compound; theory; remark; formation energy per atom (E_form) [eV atom⁻¹]
arsenic-phosphorus-tellurium glass (18 at.% As, 73 at.% P and 9 at.% Te); ML-r²SCAN+rVV10; a learned potential made the glass; 0.10
Hf22.29Ta8.92Si0.64O68.15 glass; ML-r²SCAN+rVV10; a learned potential made the glass; -3.50
amorphous Al22Te68Se10; ML-r²SCAN+rVV10; a learned potential made the glass; -0.21
amorphous As12Ga66Se22; ML-r²SCAN+rVV10; a learned potential made the glass; -0.17
Si40.2Ba3O3.4N53.4 glass; ML-r²SCAN+rVV10; a learned potential made the glass; -1.19
amorphous Si41Al37B22 oxide; ML-r²SCAN+rVV10; a learned potential made the glass; -2.92
La26.8In7.6Al5.6O60 glass; ML-r²SCAN+rVV10; a learned potential made the glass; -3.29
amorphous Ge14Ta61Se25; ML-r²SCAN+rVV10; a learned potential made the glass; -0.31
Sn17.8Al9.1Ge8O65.2 glass; ML-r²SCAN+rVV10; a learned potential made the glass; -2.05
cobalt-aluminum-boron glass (43 at.% Co, 6 at.% Al and 51 at.% B); ML-DFT (r2SCAN); a learned potential made the glass; -0.07
Zr28.2La6.2O65.6 glass; ML-r²SCAN+rVV10; a learned potential made the glass; -3.70
Ti0.53Mg0.47O1.53 glass; ML-r²SCAN+rVV10; a learned potential made the glass; -3.20
amorphous Ge38Sn17Te30Se15; ML-r²SCAN+rVV10; a learned potential made the glass; -0.05
niobium-gallium-indium-selenium glass (43 at.% Nb, 30 at.% Ga, 19 at.% In and 8 at.% Se); ML-r²SCAN+rVV10; a learned potential made the glass; -0.13
Si:H glass (56 at.% Si and 44 at.% H, mass density 2.326 g cm⁻³); ML-r²SCAN+rVV10; a learned potential made the glass; 0.25
amorphous Bi69Pb31 oxide; ML-r²SCAN+rVV10; a learned potential made the glass; -1.23